Estimated by a model fitted to DFT

Compound & Symmetry & Case & Functional & Remark & Result \\
\hline
3C-SiC & - & Ge on the Si sublattice directly beside Y substituting for Si & ML-estimated HSE06 & - & binding energy of the 0 complex -0.03 eV \\
zinc-blende GaAs & F-43m & carbon substituting for arsenic paired with lithium replacing a gallium atom & estimated HSE06 & - & binding energy for E_F pinned at mid-gap -0.54 eV \\
cubic BN & - & one In atom in place of a host B atom paired with a vacancy left by a missing B atom at nearest-neighbour distance & estimated HSE06 & shallow levels aren't counted & transition level above valence band (+1/0) 0.61 eV \\
β-Ga2O3 & - & Cu substituting for Ga paired with substitutional F on the O sublattice & ML-estimated HSE06 & shallow levels aren't counted & transition level above valence band (+1/0) 1.19 eV \\
monoclinic ZrO2 & - & C occupying one Zr site immediately neighbouring substitutional Si on the Zr site & surrogate HSE06 & shallow levels aren't counted & ε(-2/-4) − E_V 4.79 eV \\
diamond cubic Si & Fd-3m & first-neighbour pair formed by Pd occupying one Si site and the Pd-on-Si substitution & ML-estimated HSE06 & shallow levels aren't counted & +2/+1 ionization level above the VBM 0.05 eV \\
CaF2 & Fm-3m & extra, interstitial F atom beside a Hf atom occupying a Ca site & surrogate HSE06 & shallow levels aren't counted & ε(+1/0) referenced to the valence band edge 7.69 eV \\
α-Al2O3 & - & Y on Al's site next to interstitial Fe & surrogate HSE06 & shallow levels aren't counted & transition level above valence band (-1/-2) 8.01 eV \\
rhombohedral LaAlO3 & R-3c & Zn_Al-V_Al complex & ML-predicted HSE06 & shallow levels aren't counted & thermodynamic charge transition level (+1/0) from the valence band 0.79 eV \\
bixbyite In2O3 & - & nearest-neighbour pair of a single As atom replacing O and the O_i defect & ML-predicted HSE06 & shallow levels aren't counted & (+3/+1) level measured from the valence band maximum 1.75 eV \\
wurtzite AlN & - & arsenic on the aluminum site next to a manganese atom occupying an aluminum site & ML-HSE06 & shallow levels aren't counted & transition level above valence band (+1/0) 3.57 eV \\
ZrSiO4 & I41/amd & 1NN complex of Lu substituting for Si with substitutional Ga on the Si site & ML-estimated HSE06 & - & binding energy (positive if they attract) (Ga_Si(-1) + Lu_Si(0) → Ga_Si–Lu_Si(-1)) 0.16 eV \\
bulk 2H-MoS2 & - & Na_Mo-Si_Mo complex & ML-HSE06 & - & reaction energy gain for Na_Mo(-1) + Si_Mo(0) → Na_Mo–Si_Mo(-1) 1.28 eV \\
hafnon, HfSiO4 & - & P replacing a Si atom paired with Re substituting for Si & ML-predicted HSE06 & - & pair binding energy at total charge -2 0.65 eV \\
sinoite (Si2N2O) & - & substitutional Ga on the Si site paired with the V_O defect at nearest-neighbour distance & ML-HSE06 & - & pair binding energy for a Fermi level at mid-gap 0.81 eV \\
argutite (GeO2) & - & vanadium interstitial defect neighboring a Si-on-Ge substitution & ML-predicted HSE06 & shallow levels aren't counted & Ec − ε(+2/+1) 0.91 eV \\